Machine-learning estimates, not calculations

Task: estimate the estimated HSE06 result for the Lu_Hf-Sn_Hf complex in monoclinic HfO2 (remark: shallow levels aren't counted).
Answer: transition level above valence band (+1/0) 0.24 eV

Task: estimate the estimated HSE06 result for the Zn_Al substitutional defect next to one Fe atom in place of a host Al atom in α-Al2O3 (remark: shallow levels aren't counted).
Answer: +1/0 level, VBM-referenced 0.95 eV